Predictions of a model fitted to DFT for materials that may not exist.

## tetragonal Cr5Pd4Zn (P4/mmm)
ML-DFT-r2SCAN results
shear modulus: 68 GPa

## orthorhombic Zn3Cu2Ag14SnIr2 (Cmc21)
ML-DFT-r2SCAN results
plasma frequency ωp: 4.43 eV

## Ac3BiSc2S6 (Cmc21)
ML-r2SCAN+rVV10 results
remark: without LO-TO splitting
highest optical phonon frequency at Γ: 345 cm-1

## Ir (Fm-3m), dilute S solute
ML-DFT-r2SCAN results
heat of solution ΔH_sol from the pure element: 2.83 eV

## tetragonal SrHf2MgAg2BS8 (I-42m)
ML-DFT-r2SCAN results
bulk modulus: 71 GPa

## corundum-type Al2O3(01−12) with a Cu3Au(111) overlayer
ML-r2SCAN+rVV10 results
remark: this method failed a lab check
work of separation W_sep: 1.07 J/m2

## SiAlBOx glass (Si:Al:B = 83:10:7)
ML-r2SCAN with HSE06's shift results
remark: a learned potential made the glass; this method failed a lab check
predicted Tauc band gap: 7.57 eV

## orthorhombic TlZnOF3 (Pmn21), (010) surface plane
ML-r2SCAN+rVV10 results
surface energy γ: 0.56 J/m2

## monoclinic Zr3TaMoCu3C4 (P21/m)
ML-DFT-r2SCAN results
predicted VBM–CBM gap: 0.00 eV

## tetragonal Zr3Co2W3N9 (P4/mmm)
ML-DFT-r2SCAN results
shear modulus: 137 GPa

## rhombohedral Co12Ni (R-3)
ML-DFT-r2SCAN results
mean linear CTE at 300 K: 11.4 10⁻⁶/K

## Pt3In/AlN(10-10) interface
ML-r2SCAN with HSE06 band edges results
remark: this method failed a lab check
electron barrier height: 3.37 eV

## trigonal NiTi3S6 (P-31c)
ML-DFT-r2SCAN results
plasma frequency ωp: 1.94 eV

## orthorhombic Ce2MnN3 (Immm), neutral vacant Ce site, Ce-rich
ML-DFT-r2SCAN results
formation enthalpy: 5.28 eV

## phosphorus aluminum magnesium oxynitride glass (P0.82Al0.12Mg0.06O1.317N0.649)
an ML model of a learned potential results
ρ: 2.83 g/cm³

## rhombohedral Co4AlN5 (R-3), (10-11) surface plane
ML-DFT-r2SCAN results
work function: 5.06 eV

## cubic FeCo(110)/cubic MnO(100) junction
ML-r2SCAN+rVV10 results
remark: this method failed a lab check
work of separation W_sep: 1.76 J/m2

## MgC2O4 (P21/c), O vacancy
ML-DD-RSH-CAM results
remark: further charges may be stable
acceptor ionization energy (0/−): 6.91 eV

## hexagonal Nb5Zn5Mo8 (P63mc)
ML-DFT-r2SCAN results
shear modulus: 84 GPa

## orthorhombic Li2YF5 (Pnma), at 300 K
ML-DFT-r2SCAN results
κL (isotopically pure): 2.91 W/m-K

## orthorhombic ZrNb2Si (Cmcm)
ML-DFT-r2SCAN results
predicted VBM–CBM gap: 0.00 eV

## graphite contact to WSSe monolayer (S side down)
ML-r2SCAN+rVV10 with HSE06 band edges results
remark: this method failed a lab check
electron barrier height: 0.49 eV

## cubic Si(100)/trigonal Ag2BaS2(0001) junction
ML-r2SCAN+rVV10 with HSE06 band edges results
valence-band edge of the film above that of the substrate: 1.05 eV

## monoclinic PdAs2S4 (C2/c)
ML-r2SCAN+rVV10 results
shear modulus: 12.2 GPa